# Learned estimates of DFT results for known or invented materials (not first-principles results)

According to ML-r²SCAN with HSE06's shift, Ti0.58Al0.42O1.79 glass (remark: a learned potential made the glass; this method failed a lab check) has a predicted Eg (Tauc) of 4.14 eV.
According to ML-r²SCAN with HSE06's shift, Al0.83Lu0.09W0.08O1.62 glass (remark: a learned potential made the glass; this method failed a lab check) has a predicted Eg (Tauc) of 4.55 eV.
At the ML-r²SCAN with HSE06's shift level, Ge0.53Se0.37Sb0.1 glass (remark: a learned potential made the glass; this method failed a lab check) shows a predicted Eg (Tauc) of 0.52 eV.
According to ML-r²SCAN with HSE06's shift, Se0.45As0.4Ge0.15 glass (remark: a learned potential made the glass; this method failed a lab check) has a predicted Eg (Tauc) of 1.35 eV.
According to ML-r²SCAN with HSE06's shift, silicon aluminum calcium oxynitride glass (Al/(Si+Al+Ca) = 0.28, Ca/(Si+Al+Ca) = 0.13, N/(N+O) = 0.23) (remark: a learned potential made the glass; this method failed a lab check) has a predicted Eg (Tauc) of 5.65 eV.
According to ML-r²SCAN with HSE06's shift, Se0.61Ge0.2Te0.19 glass (remark: a learned potential made the glass; this method failed a lab check) has a predicted Eg (Tauc) of 1.33 eV.
According to ML-r²SCAN with HSE06's shift, Te0.3As0.25Ge0.25Se0.2 glass (remark: a learned potential made the glass; this method failed a lab check) has a predicted Eg (Tauc) of 0.80 eV.
According to ML-r²SCAN with HSE06's shift, zirconium calcium tantalum oxynitride glass (Ca/(Zr+Ca+Ta) = 0.36, Ta/(Zr+Ca+Ta) = 0.13, N/(N+O) = 0.25) (remark: a learned potential made the glass; this method failed a lab check) has a predicted Eg (Tauc) of 3.70 eV.
According to ML-r²SCAN with HSE06's shift, Se0.41S0.31Pb0.16Sb0.12 glass (remark: a learned potential made the glass; this method failed a lab check) has a predicted Eg (Tauc) of 1.19 eV.
According to ML-r²SCAN with HSE06's shift, S0.78Sb0.13Ge0.09 glass (remark: a learned potential made the glass; this method failed a lab check) has a predicted Eg (Tauc) of 2.08 eV.
According to ML-r²SCAN with HSE06's shift, amorphous Ni53Si37B10 oxynitride with 50% N (remark: a learned potential made the glass; this method failed a lab check) has a predicted Eg (Tauc) of 3.48 eV.
At the ML-r²SCAN with HSE06's shift level, Ta0.39Nb0.28Ti0.26Zr0.07O2.33 glass (remark: a learned potential made the glass; this method failed a lab check) shows a predicted Eg (Tauc) of 4.25 eV.